Approximate values from a learned model for materials that may not exist (not simulated directly):

Calculations on tetragonal Mg₅Zn₃O₈ (space group P4/mmm, no. 123) with ML-r2SCAN shifted to the HSE06 gap yield an index of refraction for c-polarized light (589 nm) of 1.8.

Calculations on β-BaVSi₂O₇ with ML-r2SCAN+U shifted to the HSE06 gap yield an index of refraction for c-polarized light (589 nm) of 1.8.

With ML-r2SCAN shifted to the HSE06 gap, we obtain for orthorhombic Mg₃TeO₆ (space group Pbam, no. 55) an index of refraction for c-polarized light (589 nm) of 1.8.

With ML-r2SCAN shifted to the HSE06 gap, we obtain for rhombohedral SrSc₂TiO₆ (space group R3, no. 146) an index of refraction for c-polarized light (589 nm) of 2.0.